Within ML-r2SCAN meta-GGA, monoclinic ZnAl29N40 (space group Pm) is found to have an E_f of -1.22 eV/atom.
Within ML-r2SCAN meta-GGA, Hf8SiAg16Os7O40 (space group P42/mcm) is found to have an E_f of -1.63 eV/atom.
a Zr3Hf gate on zirconia, with 7 O/nm² at the interface was studied in ML-r2SCAN meta-GGA (remark: a learned potential made the glass; this method failed a lab check), where its WF_eff equals 3.56 eV.
the rhenium (0001)–calcium zirconate (001) (orthorhombic perovskite structure) interface was studied in ML-r2SCAN+rVV10 (remark: this method failed a lab check), where its separation work equals 1.69 J m-2.